Output of a DFT surrogate for possibly hypothetical materials (not first-principles results)

melt-quenched amorphous silicon lanthanum oxynitride (Si$_{0.95}$La$_{0.05}$O$_{1.461}$N$_{0.343}$) by ML-r2SCAN (remark: a learned potential made the glass) → formation energy per atom -2.52 eV/atom
melt-quenched amorphous Al$_{0.7}$Ta$_{0.22}$Si$_{0.08}$O$_{1.76}$ by ML-r2SCAN (remark: a learned potential made the glass) → formation energy per atom -3.06 eV/atom
amorphous Si76Sc19Al5 oxynitride with 6% N by ML-r2SCAN (remark: a learned potential made the glass) → formation energy per atom -2.91 eV/atom
melt-quenched amorphous Te$_{0.54}$As$_{0.32}$Se$_{0.14}$ by ML-r²SCAN+D3 (remark: a learned potential made the glass) → formation energy per atom 0.09 eV/atom